Estimates for ideal, clean interfaces

When BaF2(111) on a TlErS2(0001) substrate is calculated with ML-estimated r²SCAN+rVV10, the work per unit area to separate the interface into two free surfaces is 0.2 J m-2.